These calculated values have been blurred a little, so none is exact.

The short answer is that the approximate DFT-r2SCAN upper bound on the migration barrier (in all three dimensions) for N_i migration in monoclinic hafnium(IV) oxide (charge state -3) (remark: The r2SCAN search in 96 sites also met a path whose top is at only about 1.3 eV) is about 2.8 eV.
The approximate DFT-r2SCAN number for the upper bound on the migration barrier (within the (2 0 -1) plane) of migration of the C_O–V_O pair in β-gallium sesquioxide (charge state 0) is about 3.2 eV.
Approximate DFT-r2SCAN upper bound on the migration barrier (in all three dimensions) for B migration by the interstitial mechanism in La2O3 (P-3m1, hexagonal, charge +3) (remark: The lowest form's or the saddle's largest moves, in the smaller cell and then in HSE06, add up to over 0.8 Å, so HSE06's value is less sure): about 2.63 eV.
Going by approximate DFT-r2SCAN, the upper bound on the migration barrier (in all three dimensions) for B migration by the interstitial mechanism in Si2N2O (Cmc21, orthorhombic, charge +3) should be about 2.29 eV.
The approximate DFT-r2SCAN prediction for the upper bound on the migration barrier (in all three dimensions) of Au migration by the interstitial mechanism in CaF2 (Fm-3m, fluorite-type, charge -1) (remark: In r2SCAN a form with the displaced host atom further from the guest, or the host further rearranged, lies up to 0.6 eV below the lowest compact form; The lowest form's or the saddle's largest moves, in the smaller cell and then in HSE06, add up to over 0.8 Å, so HSE06's value is less sure) is 0.17 eV.
[approximate DFT-r2SCAN] The upper bound on the migration barrier (in all three dimensions) for migration of the Mg_Zn–V_Zn pair in wurtzite zinc monoxide (charge state -2) is about 1.18 eV.
Entry for Cr_i migration in polar orthorhombic hafnium(IV) oxide (charge state +3, unpaired electrons: 3): approximate DFT-r2SCAN upper bound on the migration barrier (within the (0 1 0) plane) = about 3.13 eV.
For the upper bound on the migration barrier (in all three dimensions) of S migration by the interstitial mechanism in InGaZnO4 (P2/m, ordered crystalline, charge 0), approximate DFT-r2SCAN yields 2.7 eV.
At the approximate DFT-r2SCAN level, the upper bound on the migration barrier (in all three dimensions) for Au_i migration in α-quartz silicon(IV) oxide (charge state +1) is about 1.03 eV.
Question: For S migration by the interstitial mechanism in BeO (P63mc, wurtzite, charge +2), what is the upper bound on the migration barrier (in all three dimensions) in approximate DFT-r2SCAN? Answer: 1.5 eV.
Applied to migration of the Ni_Ti–V_Ti pair in C54 titanium disilicide, approximate DFT-r2SCAN gives the upper bound on the migration barrier (within the (0 0 1) plane) as about 4.13 eV.
In the approximate DFT-r2SCAN description of He_i migration in garnet Y3Al5O12 (charge state 0), the upper bound on the migration barrier (in all three dimensions) is about 1.80 eV.
The table lists the approximate DFT-r2SCAN upper bound on the migration barrier (in all three dimensions) for Al_i migration in 4H-carborundum (charge state +3) as about 3.39 eV.
